formula & symmetry & case & functional & remark & result \\
\hline
C$_{2}$H$_{7}$N$_{4}$NaO$_{2}$ & Pnma, #62 & at 300 K & ML-r2SCAN+rVV10 & - & isotopically pure lattice thermal conductivity 1.71 W/(m K) \\
amorphous (TiO$_{2}$)$_{0.54}$(GeO$_{2}$)$_{0.46}$ & - & - & ML-r2SCAN+rVV10 & a learned potential made the glass & Young's modulus 80 GPa \\
TiGe$_{2}$ (010)/BaAgSb (10$\bar{1}$0), coincidence cell 2 & - & - & ML-r2SCAN+rVV10 with HSE06 band edges & this method failed a lab check & electron barrier 0.52 eV \\
TiGeO$_{4}$ & I4$_{1}$/a, #88 & aluminum incorporated on the titanium sublattice & ML-HSE06 & further charges may be stable & transition level above valence band (0/-1) 0.78 eV \\
amorphous SiO$_{2}$/HfO$_{2}$ gate stack with 75% Ga–25% In oxide dipole layer & - & - & ML-r2SCAN & a learned potential made the glass; this method failed a lab check; the HfO2 is largely crystalline & threshold shift 0.047 V \\
NbRb$_{2}$Br$_{4}$Cl$_{2}$ & C2/m, #12 & - & ML-r2SCAN+rVV10 & - & electron effective mass 3.0 m_e \\
TaYO$_{4}$ & C2/c, #15 & interstitial yttrium & ML-r2SCAN with HSE06 band edges & further charges may be stable & transition level above valence band (+1/0) 4.68 eV \\
I4/mmm SrGa4(101) on P4/nmm WO3(001) & - & - & ML-r2SCAN+rVV10 with HSE06 band edges & this method failed a lab check & electron barrier -0.77 eV \\
Cu$_{6}$FeZn$_{8}$Zr$_{4}$Mg(10$\bar{1}$3) slab & P$\bar{3}$m1, #164 & - & ML-RPBE & - & adsorption energy of H by RPBE -0.66 eV \\
Sc$_{3}$SiB$_{5}$ & Amm2, #38 & - & ML-r2SCAN+rVV10 & - & estimated band gap 0.00 eV \\
NpPd$_{2}$Tl$_{3}$Se$_{6}$ & C2/m, #12 & - & ML-HSE06 & - & estimated band gap 0.00 eV \\
Zn3Co5 & P21/c & Zn and Co on each other's sites, charge: 0 & ML-r2SCAN & - & energy to exchange two nearby atoms -0.02 eV \\
Pd (111)–MgF$_{2}$ (101) interface & - & - & ML-r2SCAN+rVV10 & this method failed a lab check & work of separation 0.59 J/m² \\
Zr$_{5}$Sc$_{2}$O$_{13}$ & P$\bar{1}$, #2 & - & ML-HSE06 & - & estimated band gap 5.29 eV \\
Zn$_{3}$Ni$_{13}$ & Amm2, #38 & - & ML-r2SCAN & - & estimated band gap 0.00 eV \\
Nd$_{2}$FeSeTe$_{3}$ & Cm, #8 & - & ML-HSE06 & - & electronic permittivity 9.3 \\